# Surrogate-model predictions for materials that may not exist (not first-principles results)

When the Ni_Au + Au_Ni antisite pair in monoclinic AuNiTe4 (space group P2/m) (charge: 0) is calculated with ML-r2SCAN meta-GGA, the formation energy of a close antisite pair is 0.5 eV.
When tetragonal SnHfS (001) (space group P4/nmm) is calculated with ML-r2SCAN meta-GGA, the specific surface energy is 0.4 J/m2.